Q: What does ML-r2SCAN+rVV10 with HSE06 band edges give for a lithium substitutional on cadmium in CdAg$_2$SiTe$_4$ (space group No. 121) (remark: further charges may be stable)?
A: The (0/1−) defect level above the top of the valence band is 0.0 eV.

Task: estimate the ML-HSE result for C$_9$H$_{13}$Ga (space group No. 2).
Answer: estimated band gap 4.5 eV

Q: What does ML-r2SCAN with HSE06 band edges give for a chlorine substitutional on sulfur in CdMg$_4$S$_5$ (space group No. 119) (remark: further charges may be stable)?
A: The (0/1−) defect level above the top of the valence band is 3.5 eV.

Task: estimate the ML-r2SCAN+rVV10 with HSE06 band edges result for the Re(0001)/1L-PdS$_2$ junction (remark: this method failed a lab check).
Answer: n-type barrier height 0.9 eV

Task: estimate the ML-r²SCAN result for a (100) slab of BaTeO$_3$ (space group No. 11).
Answer: surface energy 0.3 J/m2

Q: What does ML-r2SCAN+rVV10 give for C8H16Cl3N4S2Ce (space group P-1)?
A: The electron effective mass is 42 m_e.

Q: What does ML-r2SCAN+rVV10 give for a (100) slab of Zn$_2$Cu$_3$Ba (space group No. 65)?
A: The work function is 3.1 eV.

Task: estimate the ML-r²SCAN result for AgPt$_2$La$_2$ (space group No. 127).
Answer: ΔH$_f$ -1.0 eV atom⁻¹